Estimates, from a fitted model

Columns: ML-estimated thermal conductivity [W/m·K]; ML-estimated formation enthalpy [eV/atom]
Fe₁.₉Mg₀.₁SiO₄: 3.0 -2.2
CuCoSnS₄: 2.0 -0.53
Ag₂GaLuF₈: 1.1 -2.8
AuAl₂La: 18 -0.67
H₄AlC₂O₂ (P1̄, no. 2): 4.3 -0.9
Sm₃NbO₇: 1.0 -3.6
BaGa₂SnS₆: 0.9 -1.2
Eu₃InO₆ (Cmc2₁, no. 36): 3.8 -3.1
arsenic(III) oxychloride: 2.0 -1.1
AuNa₆S₈F₅: 1.1 -1.5
Gd₃SbO₇ (Cmcm, no. 63): 1.7 -3.2
AlCo₃.₉Si₃Ni₀.₁Sb₉: 4.1 -0.19
Mn₂Ge₃: 6.6 -0.11
AsSe2: 1.7 -0.11
Cr₄Sb₂Br₃: 2.3 -0.54
Si₀.₉Fe₂Ge₀.₁O₄: 2.8 -2.2
Mn₂Ga₆Te₄Se₁₃: 1.3 -0.57
Cs₄TbSbCl₁₂: 0.46 -2.0
MgWSe₃: 3.1 -0.8
NaCd₄Sb₃ (R3̄m, no. 166): 1.0 -0.19
LuP₀.₉₈As₀.₀₂O₄: 9 -3.4
ZnCO₂: 3.5 -1.4
CaZnGe: 3.2 -0.52
Zr6Cr2FeB6S25: 2.0 -1.2